# Surrogate-model predictions (not calculations)

ML-DFT (r2SCAN) run on Mn₄Ga₈Cu in Imm2 finished: shear modulus = 48.5 GPa
ML-RPBE run on In₅Ge₂ (111̄) in C2/c finished: work function = 3.87 eV
ML-r2SCAN+U run on MnIn2SnO6 in R3, at 300 K finished: isotopically pure lattice thermal conductivity = 9.7 W/(m K)
ML-DFT (r2SCAN) run on Hf₃InB₂ in P6₃/mmc finished: estimated band gap = 0.00 eV
ML-r2SCAN+rVV10 with HSE06 band edges run on monolayer SnS on AuIn2(111) (remark: this method failed a lab check) finished: electron barrier = 0.83 eV
ML-DFT (r2SCAN) run on ordered ZrGe₀.₁₂₅Si₀.₈₇₅ in P1̄, neutral germanium vacancy (V_Ge), under germanium-rich conditions finished: defect formation energy = 2.77 eV
ML-DFT (r2SCAN) run on GdZrSbO₆ in P3̄1c finished: hole mass = 4.4 m_e
an ML model of the study of adsorption in HSE06 (starting from r2SCAN's structures) run on Cs₄AuKAs₄ (010) in Amm2 finished: adsorption energy of CO by HSE06 = -0.28 eV